Values estimated by a neural network for possibly hypothetical materials:

When Ta₂TiS₆ (C2/m) is calculated with ML-r²SCAN+rVV10, the lowest plasma frequency is 1.38 eV.